Predictions of a model fitted to DFT (not simulated directly).

We ran ML-HSE on monoclinic CsRe3S4Br2 [P21/c, #14] and found that its predicted band gap is 2.70 eV.
We ran ML-HSE on monoclinic Y7ScSi2Te2S4 [P2/m, #10] and found that its predicted band gap is 0.00 eV.